Machine-learning estimates, not calculations

Q: What does ML-predicted DFT-HSE06 give for the Ag(Hf)–N(O) pair in HfO2 (hafnium(IV) oxide) (No. 29) (remark: shallow levels aren't counted)?
A: The (+1/0) defect level above the top of the valence band is 2 eV.